ML estimates (not first-principles results):

Task: estimate the ML-DFT-HSE06 result for monoclinic Ho4Ga2O9 (P21/c) (remark: 4f levels left out).
Answer: estimated direct band gap 5.31 eV

Q: What does ML-DFT-r2SCAN give for Gd3Zr3Si2P4S24Cl (P1)?
A: The estimated direct band gap is 2.08 eV.

Task: estimate the ML-r²SCAN+rVV10 result for FrCl2 (I4/mmm).
Answer: estimated direct band gap 2.62 eV

Task: estimate the ML-r²SCANh result for CuZn2FeO4 (P-3m1).
Answer: estimated direct band gap 1.66 eV